# Surrogate-model predictions for possibly hypothetical materials (not simulated directly)

When the junction between InAsP (P content 56.25%) and AlGaSb (Al content 37.5%), pseudomorphic on InP(001) is calculated with ML-HSE06 + SOC (remark: this method failed a lab check), the hole barrier from the first layer into the second is -0.87 eV. We ran ML-HSE06 + SOC on the junction between InGaAs (In content 75%) and In0.625Ga0.375As0.5P0.5, pseudomorphic on InP(001) (remark: this method failed a lab check) and found that its hole barrier from the first layer into the second is 0.23 eV. When the junction between InGaAs (In content 87.5%) and GaAsSb (Sb content 50%), pseudomorphic on Al0.75Ga0.25Sb(001) is calculated with ML-HSE06 + SOC (remark: this method failed a lab check), the hole barrier from the first layer into the second is -0.39 eV. When In0.5Ga0.5As/MgS0.8125Se0.1875 on InAs(110) is calculated with ML-HSE06 + SOC (remark: this method failed a lab check), the hole barrier from the first layer into the second is 1.94 eV.